Machine-learning estimates for materials that may not exist (not simulated directly):

With ML-r2SCAN, we obtain for amorphous La43Sb30Al27 oxynitride with 7% N (remark: a learned potential made the glass) an energy of formation (E_form) of -2.82 eV atom⁻¹. Calculations on amorphous Ga oxynitride with 27% N with ML-r2SCAN (remark: a learned potential made the glass) yield an energy of formation (E_form) of -1.78 eV atom⁻¹. With ML-r2SCAN, we obtain for amorphous SrSiTaON (19.5 at.% Sr, 13.2 at.% Si, 8.7 at.% Ta, 40.4 at.% O and 18.2 at.% N) (remark: a learned potential made the glass) an energy of formation (E_form) of -2.52 eV atom⁻¹. Calculations on amorphous Ge–Si–As–Te–Se (15 at.% Ge, 11 at.% Si, 20 at.% As, 7 at.% Te and 47 at.% Se) with ML-r²SCAN+D3 (remark: a learned potential made the glass) yield an energy of formation (E_form) of -0.14 eV atom⁻¹. With ML-r2SCAN, we obtain for amorphous Si71Al20Sc9 oxynitride with 30% N (remark: a learned potential made the glass) an energy of formation (E_form) of -2.38 eV atom⁻¹. Calculations on amorphous silicon scandium tantalum oxide (Sc/(Si+Sc+Ta) = 0.29, Ta/(Si+Sc+Ta) = 0.19) with ML-r2SCAN (remark: a learned potential made the glass) yield an energy of formation (E_form) of -3.11 eV atom⁻¹. Calculations on amorphous silicon yttrium scandium oxide (Y/(Si+Y+Sc) = 0.28, Sc/(Si+Y+Sc) = 0.2) with ML-r2SCAN (remark: a learned potential made the glass) yield an energy of formation (E_form) of -3.32 eV atom⁻¹. Calculations on amorphous Ga–Ge–As (42 at.% Ga, 49 at.% Ge and 9 at.% As) with ML-r²SCAN+D3 (remark: a learned potential made the glass) yield an energy of formation (E_form) of -0.29 eV atom⁻¹. Calculations on amorphous Si–Te–Se (21 at.% Si, 36 at.% Te and 43 at.% Se) with ML-r²SCAN+D3 (remark: a learned potential made the glass) yield an energy of formation (E_form) of -0.16 eV atom⁻¹. With ML-r²SCAN+D3, we obtain for amorphous As–Sb–S (35 at.% As, 8 at.% Sb and 57 at.% S) (remark: a learned potential made the glass) an energy of formation (E_form) of -0.08 eV atom⁻¹. Calculations on amorphous Ge–Si–Se (6 at.% Ge, 12 at.% Si and 82 at.% Se) with ML-r²SCAN+D3 (remark: a learned potential made the glass) yield an energy of formation (E_form) of -0.14 eV atom⁻¹. With ML-r2SCAN, we obtain for amorphous Ti60Si33Al7 oxynitride with 14% N (remark: a learned potential made the glass) an energy of formation (E_form) of -2.66 eV atom⁻¹.